Machine-learning estimates, not calculations

Formula & Symmetry & System & Functional & Result \\
\hline
diamond-cubic Ge & Fd-3m & In on Ge's site next to Te on Ge's site & ML-estimated HSE06 & pair binding energy for a Fermi level at mid-gap 0.89 eV \\
β-Si3N4 & - & nearest-neighbor pair of Nb substituting for Si and C on the N site & estimated HSE06 & binding energy when E_F lies at the valence band's top -0.8 eV \\
rutile SnO2 & - & substitutional K on the Sn site immediately neighbouring the P_O substitutional defect & ML-estimated HSE06 & binding energy of the neutral pair 5.73 eV \\
wurtzite ZnO & - & Ga on Zn's site next to interstitial Be & surrogate HSE06 & binding energy (positive if they attract) (between neutral defects) -0.72 eV \\